We used a machine-learned model to estimate what the named method would give for every value below; these are not calculations or measurements. Some random noise has been added.

Density functional theory with ML-predicted r2SCAN puts the segregation energy (dopant energy at the best interface site minus that inside the semiconductor) for an extra Hf atom between lattice sites at the junction of ErAs and Si(001) (remark: an idealized interface) at -3.4 eV.
What does ML-predicted r2SCAN give for the segregation energy (energy change on moving the dopant from inside the semiconductor to its most stable interface site) of the Sr (fcc)/Si(111) heterointerface hosting Pd at an interstitial site (remark: an idealized interface)? about -1.91 eV.
Here the dopant segregation energy (positive if the dopant prefers the semiconductor interior to every interface site) for the NiZn (relaxed from COD 1538139)/Si(001) interface with one Te atom in place of a host Si atom (remark: an idealized interface) is given by ML-predicted r2SCAN as -1.4 eV.
The table lists the ML-predicted r2SCAN interface segregation energy (referenced to the dopant inside the semiconductor, negative if the best interface site attracts it) for an extra Ti atom between lattice sites in the interfacial region of amorphous In0.8Nb0.2O1.7/Si(001) (remark: an idealized interface; a learned potential made the glass) as -1.9 eV.
In ML-predicted r2SCAN, the segregation energy (final minus initial energy as the dopant leaves the semiconductor interior for the best interface site) associated with a single Nb interstitial where Ir2Si meets Si(110) (remark: an idealized interface) is -2.9 eV.
What does ML-predicted r2SCAN give for the segregation energy of interstitial F sitting between the CaBi2 film and the Si(001) surface (remark: an idealized interface)? about -2.87 eV.
Entry for an interface between NbS and Si(001) containing an extra Au atom between lattice sites (remark: an idealized interface): ML-predicted r2SCAN segregation energy per dopant atom = -2.30 eV.
Turning to a single Hf interstitial in the interfacial region of amorphous SiO1.22N0.52/Si(001) (remark: an idealized interface; a learned potential made the glass), the ML-predicted r2SCAN segregation energy (minimum dopant energy over interface sites minus its energy within the semiconductor) amounts to -1.1 eV.
For interstitial Ni at the boundary between Si(110) and a film of Cu (remark: an idealized interface), ML-predicted r2SCAN gives the segregation energy per dopant atom as -1.4 eV.
Going by ML-predicted r2SCAN, the solute segregation energy (energy with the dopant at its preferred interface site less that with it in the semiconductor) for substitutional Te at the Os/Si(001) interface (remark: an idealized interface) should be about -2.9 eV.
Applied to interstitial Co at the interface between YB2 (relaxed from COD 1510853) and Si(001) (remark: an idealized interface), ML-predicted r2SCAN gives the bulk-to-interface transfer energy (dopant energy at the best interface site minus that in the semiconductor) as -2.0 eV.
The ML-predicted r2SCAN number for the best-site segregation energy (interface minus semiconductor interior) of Ge at a site normally held by Si located at the Si(110)/Mg (hcp) boundary (remark: an idealized interface) is about -0.11 eV.
For the N-on-Si substitution at the Si(111) face beneath a layer of Pt (remark: an idealized interface), we find the ML-predicted r2SCAN interface segregation energy to be about -2.04 eV.
Going by ML-predicted r2SCAN, the segregation energy (best interface site versus semiconductor bulk, negative values favour pile-up) for the ZrRh3 (relaxed from COD 1539035)/Si(001) interface with a single In atom replacing Si (remark: an idealized interface) should be -1.2 eV.
